hexagonal Tl9Ag6SbPd3 [P6/mmm, No. 191], (10-10) facet | ML-r2SCAN | vacuum work function: 3.83 eV
hexagonal Sr5P3H [P63/mcm, No. 193] | ML-r2SCAN | total (electronic + ionic) dielectric constant: 33.1
rhombohedral In4Tl3Sc2Ba9O9 [R3m, No. 160], Vac_O^{×} defect, O-rich conditions | ML-r2SCAN | energy of formation: 6.02 eV
tetragonal Ga2TaMgLi4 [P-4m2, No. 115] | ML-PBEsol | shear modulus μ: 34.7 GPa
LiGaGe2Se6 [Cc] | ML-r2SCAN | average electron effective mass: 0.91 m₀
rhombohedral Pd8GeSb2 [R3c, No. 161] | ML-r2SCAN | estimated E_gap: 0.00 eV
orthorhombic CaNaAs [Pnma, No. 62] | ML-HSE06 | shear modulus μ: 25.4 GPa
monoclinic NaSbI4 [P2/c, No. 13] | ML-r²SCAN+rVV10 | hole effective mass: 1.47 m₀
hexagonal Zr [P63/mmc, No. 194], dilute-limit Cu incorporation | ML-r2SCAN | dissolution energy from the elemental solute: 0.58 eV
orthorhombic BiAsO3 [Pnn2, No. 34], Vac_O^{×} defect, O-rich conditions | ML-r2SCAN | energy of formation: 3.16 eV
NiAl(110) on La2SiO5(100) (X1 oxyorthosilicate structure) | ML-r²SCAN+rVV10 (remark: this method failed a lab check) | ideal work of separation: 1.10 J/m²
monoclinic Nb4TiS4 [Cm, No. 8] | ML-HSE06 | estimated E_gap: 0.00 eV